film of KAs (001) on ZnGa2S4 (100) | ML-r²SCAN+rVV10 (remark: this method failed a lab check) | work of separation: 0.50 J/m2
film of TiSi2 (001) [Fddd] on ZnP2 (001) | ML-r²SCAN+rVV10 (remark: this method failed a lab check) | work of separation: 1.38 J/m2
film of Sr3P4 (010) on AlSb (110) | ML-r²SCAN+rVV10 (remark: this method failed a lab check) | work of separation: 0.79 J/m2
Fd-3m ZnGa2O4(110) on Cc Cu2GeSe3(010) | ML-r²SCAN+rVV10 (remark: this method failed a lab check) | work of separation: 1.07 J/m2
film of tetragonal YSi2 (001) on Mg2Ge (110) | ML-r²SCAN+rVV10 (remark: this method failed a lab check) | work of separation: 1.27 J/m2
film of RbI (100) on TaON (100) | ML-r²SCAN+rVV10 (remark: this method failed a lab check) | work of separation: 0.43 J/m2
film of hexagonal MoTe2 (0001) on V3Sb (110), lattice match 3 | ML-r²SCAN+rVV10 (remark: this method failed a lab check) | work of separation: 2.08 J/m2
film of β-W (111) on TiCoSb (110), lattice match 3 | ML-r²SCAN+rVV10 (remark: this method failed a lab check) | work of separation: 4.15 J/m2
film of SrCN2 (01-12) on Ag (111) | ML-r²SCAN+rVV10 (remark: this method failed a lab check) | work of separation: 0.72 J/m2
film of Mo3Si (100) on hexagonal CdSe (11-20) | ML-r²SCAN+rVV10 (remark: this method failed a lab check) | work of separation: 1.83 J/m2
film of Bi3Se4 (0001) on cubic CsPbBr3 (100) | ML-r²SCAN+rVV10 (remark: this method failed a lab check) | work of separation: 0.25 J/m2
Pbcn Mo2C(010) on P63cm YInO3(10-10) | ML-r²SCAN+rVV10 (remark: this method failed a lab check) | work of separation: 2.51 J/m2